Properties predicted by machine learning for known or invented materials (not first-principles results)

tetragonal ordered ZrMg₀.₂Zn₀.₈ (P4/mmm) was studied in ML-r²SCAN, where its plasma frequency equals 1.98 eV. Within ML-r2SCAN+rVV10, R-3 BaSnF6(10-10) on F-43m CdS(100) (remark: this method failed a lab check) is found to have a work of separation of 0.51 J/m². Within ML-r2SCAN+rVV10, amorphous silicon zirconium aluminum oxynitride (Si₀.₆₄Zr₀.₃₃Al₀.₀₃O₁.₁₈₆N₀.₅₃₃) (remark: a learned potential made the glass) is found to have a formation energy of -2.52 eV/atom. The (103) surface of Ac3GeAl2 (Immm) was studied in ML-r²SCAN, where its work function equals 3.11 eV. Within ML-r²SCAN, a dilute Sc dopant in Ag is found to have a heat of solution from its element of -0.50 eV. Within ML-r²SCAN, W₃Be on a-HfO₂ (remark: a learned potential made the glass) is found to have a unrelaxed work of separation of 3.04 J/m². Ag3Sn on 4H-SiC(000-1) was studied in ML-r²SCAN, where its interface energy equals 1.79 J/m². Within ML-HSE06 + spin-orbit coupling, In₀.₆₂₅Al₀.₃₇₅As₀.₅P₀.₅/MgS₁₋ₓSeₓ (x = 0.5625) (substrate: InAs(001)) (remark: this method failed a lab check) is found to have a hole barrier from the first layer into the second of 1.57 eV. Within ML-r2SCAN+rVV10, Nd4Ru3Sb8 (I-42m) is found to have an energy of formation of -0.79 eV per atom. InP0.5625Sb0.4375/In0.625Ga0.375As on InP(110) was studied in ML-HSE06 + spin-orbit coupling (remark: this method failed a lab check), where its electron barrier from the first layer into the second equals -0.40 eV. Within ML-r²SCAN, a (110)-oriented surface of monoclinic Sc₂GaC (C2/c) is found to have a surface energy of 1.28 J/m². Within ML-r²SCAN, a dilute Mn dopant in hexagonal Sc (P6₃/mmc) is found to have a heat of solution from its element of 0.29 eV.